## KBaInP<sub>2</sub> (space group Pbcm)
ML-r2SCAN and r2SCAN+rVV10 results
electronic permittivity: 7.33

## LuY(BO<sub>3</sub>)<sub>2</sub> (space group P2/c)
ML-HSE06, on the structure from r2SCAN+U results
electronic permittivity: 3.17